ML-r²SCAN+rVV10 gives BaNiC in R-3 a plasma frequency of 2.41 eV.